Estimates, from a fitted model

For each compound: ML-estimated Youngs modulus [GPa]; ML-estimated volume per atom [Å³ per atom]; ML-estimated melting point [kelvin]
Nb1.1Co1.9, 266, 13.1, 1664
Ge7.9725C2.6575Co2.34, 159, 14.2, 979
CuNiSe2O6, 93, 12.3, 1011
LaTaP, 135, 22, 2172
GdBSb, 120, 20, 1868
Lu2O7PbTi, 208, 12.2, 1900
MnV2Te (space group P63/mmc), 139, 15.7, 1649
C0.61Co3N0.39, 208, 9.6, 1335
CaPt3, 184, 16.8, 1962
MnN0.8827O0.0273, 247, 9.6, 1611
Cu2Ga0.1Si0.9Se3, 61, 21, 1096
NaHfBiSiO6, 132, 13.1, 1590
Pt0.6Co0.4, 249, 13.6, 1735
MoC, 546, 10.3, 2913
Mn0.74Fe0.26NiGe, 160, 12.8, 1233
Sc2Cr0.29Fe0.71Si, 151, 17.4, 1616